Predictions of a model fitted to DFT for real and hypothetical materials (not calculations):

Calculations on neutral V_O in triclinic Ca4ScFeSnO8 [P-1] (O-rich limit) with ML-DFT (r2SCAN) yield a formation energy of 4.84 eV. With ML-r²SCAN with hybrid band edges, we obtain for the Sc0.9Ga0.1O1.5/GaN interface (remark: a learned potential made the glass; this method failed a lab check) an electron barrier of 1.68 eV. With ML-r²SCAN+rVV10, we obtain for the PtTe/ML PtSe2 junction a unrelaxed work of separation of 0.35 J/m². With ML-DFT (r2SCAN), we obtain for orthorhombic Ba4Sb3Pt [Pmm2] a formation energy of -1.14 eV per atom. With ML-r²SCAN with HSE06 band edges, we obtain for VAu2 on c-BN(110) (remark: this method failed a lab check) an electron barrier of 2.86 eV. Calculations on Mg(0001) on SnO2(110) (rutile structure) with ML-r²SCAN+rVV10 with HSE06 band edges yield an electron barrier of -0.63 eV. Calculations on amorphous Zr35Hf24Al23Ti18 oxide with ML-r²SCAN with HSE06's shift (remark: a learned potential made the glass; this method failed a lab check) yield an estimated Tauc gap of 4.41 eV. Calculations on CoZn on a SiO2 substrate with ML-DFT (r2SCAN) (remark: a learned potential made the glass) yield a unrelaxed work of separation of 0.25 J/m². Calculations on Re3Pb on a HfO2 substrate, with 7 interfacial O atoms per nm² with ML-DFT (r2SCAN) (remark: a learned potential made the glass; this method failed a lab check) yield an effective work function of 5.01 eV. Calculations on tetragonal PbTiO3(210)/SrMg2Sb2(0001) with ML-r²SCAN+rVV10 with HSE06 band edges yield a valence offset (film less substrate) of -2.29 eV. With ML-hybrid DFT (HSE06), we obtain for the (010) surface of triclinic V2(PO4)3 [P-1] (from the bulk band edges) an ionization potential of 9.18 eV. Calculations on BaZn2F11 [P-3c1] with ML-DFT (r2SCAN) yield an estimated band gap of 0.04 eV.